Estimates, from a fitted model

For each compound: ML-estimated thermal conductivity [W m⁻¹ K⁻¹]; ML-estimated characteristic Debye temperature [kelvin]
NaN2 11 368
PrScGe2O7 3.0 444
Nb<sub>1.1054</sub>Ta<sub>0.0226</sub>Se<sub>2</sub> 3.0 225
Mg<sub>2</sub>Ga<sub>2</sub>O<sub>5</sub> 10 596
CuCr<sub>1.67</sub>Sn<sub>0.33</sub>S<sub>4</sub> 1.8 328
V<sub>0.98</sub>Nb<sub>0.02</sub>CuSb 4.0 290
Pr<sub>3</sub>CdCN<sub>5</sub> 2.5 318
BaAg2SiSe4 [I222] 0.48 176
Mg0.97Hg0.03Cd2ZnTe4 1.7 179
Sr<sub>0.99</sub>Ba<sub>0.01</sub>HfO<sub>3</sub> 4.8 478
AsScSe 2.7 335
EuBe<sub>2</sub>Sb<sub>2</sub> 6.6 269
Gd<sub>3</sub>P<sub>4</sub>N<sub>3</sub>O<sub>19</sub> 2.5 359
Rb<sub>3</sub>Eu(OH)<sub>6</sub> 2.1 258
Co<sub>0.99</sub>Mn<sub>0.01</sub>As 10 394
F6Li2Ru 2.4 412